Estimates, from a fitted model

For each compound: ML-estimated thermal conductivity [W m⁻¹ K⁻¹]; ML-estimated melting temperature [K]; ML-estimated Debye temperature [kelvin]
Mn$_{0.43}$Cr$_{0.14}$Fe$_{0.56}$Cu$_{1.87}$BO$_{5}$ = 3.7 1309 446
Zn(LaTe$_{2}$)$_{2}$ (I$\bar{4}$, no. 82) = 1.0 1548 193
SrFBaBiS$_{3}$ = 0.78 1401 231
TiFeSb = 12 1583 347
NaGa5S8 = 2.0 1232 278
CrAsTe$_{3}$ = 1.4 923 191
Zn$_{6}$Ni$_{16}$Si$_{7}$ = 24 1342 424
Cc AgGaTeSe0.96O0.04 = 0.64 1030 184
Cd$_{0.85}$Hg$_{0.15}$S = 2.6 1474 204
SbBr5 = 0.79 317 107
Rb$_{4}$MgSb$_{6}$ = 0.70 871 148
GdLiTe$_{2}$ (P$\bar{4}$2$_{1}$m, no. 113) = 1.2 1508 195
RbTiSb = 2.5 1351 173
Zr0.8Y0.2O1.926 = 2.1 2427 555
Fm-3m GeO = 6.4 1030 377
SrGa$_{4}$Se$_{7}$ = 0.70 1260 226
GdSbS = 10 1769 256
Yb$_{0.02}$MgSi$_{0.8}$Ge$_{0.2}$N$_{2}$O$_{0.03}$ = 13 2030 808
P4/nmm CeCuSeO = 2.2 1835 263
Al5AgS8 = 2.3 1459 341
Na$_{2}$SiSeO$_{6}$ (R3, no. 146) = 3.1 1121 516
La$_{2}$Pt$_{2}$O$_{7}$ (Fd$\bar{3}$m, no. 227) = 5.3 1953 395
BaGa$_{2}$SiSe$_{6}$ = 0.65 1228 220
OsPdSb = 10 1512 238